# Approximate values from a learned model for real and hypothetical materials (not simulated directly)

[ML-r2SCAN+rVV10] Pd2Si(0001)–W(110) interface (remark: this method failed a lab check): work of separation = 3.84 J/m²
[ML-r2SCAN+rVV10] corundum-structured Al2O3(01−12)–Ga(010) interface (remark: this method failed a lab check): work of separation = 0.86 J/m²